amorphous Al₃₅.₈Sn₃.₅O₆₀.₇ | ML-r²SCAN+rVV10 (remark: a learned potential made the glass) | density 3.7 g/cc
amorphous Zn₂₁.₇Ga₁₂.₄Ti₈.₅O₅₇.₄ | ML-r²SCAN+rVV10 (remark: a learned potential made the glass) | density 5.1 g/cc
amorphous Si–Y–Zr–O–N (21.8 at.% Si, 10.3 at.% Y, 4.8 at.% Zr, 51.7 at.% O and 11.3 at.% N) | ML-r²SCAN+rVV10 (remark: a learned potential made the glass) | density 3.8 g/cc
amorphous FeSiBP (atomic ratio Fe:Si:B:P = 77:5:14:4) | ML-r2SCAN meta-GGA (remark: a learned potential made the glass) | density 7.2 g/cc